At the ML-r2SCAN level, the (2 0 -1) surface of O<sub>10</sub>S<sub>2</sub>Sr<sub>6</sub>Zr<sub>3</sub> (P2<sub>1</sub>/c, monoclinic) shows an ionization potential (IP) of 4.58 eV.
According to ML-r2SCAN, the (0 0 1) surface of BaMgCaP<sub>2</sub> (barium magnesium calcium phosphide) (Pnma, orthorhombic) has an ionization potential (IP) of 2.73 eV.
At the ML-r2SCAN level, the (1 0 0) surface of KO<sub>6</sub>Se<sub>2</sub>Y (Pa-3, cubic) shows an ionization potential (IP) of 5.98 eV.
At the ML-r2SCAN level, the (11-1) surface of Cs3AlO3 (C2/m) shows an ionization potential (IP) of 2.45 eV.
According to ML-r2SCAN+rVV10, the (1 0 0) surface of Ba<sub>2</sub>CCl<sub>5</sub>O (P2<sub>1</sub>2<sub>1</sub>2<sub>1</sub>, orthorhombic) has an ionization potential (IP) of 6.86 eV.
According to ML-r2SCAN, the (10-17) surface of CsScTe<sub>2</sub> (cesium scandium telluride) (R-3m, rhombohedral) has an ionization potential (IP) of 3.79 eV.
At the ML-r2SCAN+rVV10 level, the (100) surface of BeMg2Se3 (I4/mmm) shows an ionization potential (IP) of 5.47 eV.
According to ML-r2SCAN+rVV10, the (0 0 1) surface of NaP<sub>2</sub>S<sub>6</sub>Y (P-1, triclinic) has an ionization potential (IP) of 6.46 eV.
At the ML-r2SCAN+rVV10 level, the (001) surface of InCl (I-42m) shows an ionization potential (IP) of 4.97 eV.
At the ML-r2SCAN+rVV10 level, the (1 0 1) surface of AgCuSe (silver copper selenide) (Pnma, orthorhombic) shows an ionization potential (IP) of 4.83 eV.
According to ML-r2SCAN+rVV10, the (10-12) surface of GeS (P63mc) has an ionization potential (IP) of 4.98 eV.
According to ML-r2SCAN+rVV10, the (110) surface of Ru2Se2O7 (Imm2) has an ionization potential (IP) of 5.29 eV.
At the ML-r2SCAN+rVV10 level, the (110) surface of Ba2Ta2O7 (Fd-3m) shows an ionization potential (IP) of 4.29 eV.
According to ML-r2SCAN+rVV10, the (1 0 1) surface of KAuS (potassium gold sulfide) (C2/m, monoclinic) has an ionization potential (IP) of 4.46 eV.
According to ML-r2SCAN+rVV10, the (1 1 0) surface of GdScTa<sub>2</sub>O<sub>8</sub> (gadolinium scandium tantalum oxide) (P2/c, monoclinic) has an ionization potential (IP) of 7.14 eV.
According to ML-r2SCAN+rVV10, the (5 1 -1) surface of Ag<sub>2</sub>GeMgSe<sub>2</sub>Te<sub>2</sub> (C2/m, monoclinic) has an ionization potential (IP) of 5.41 eV.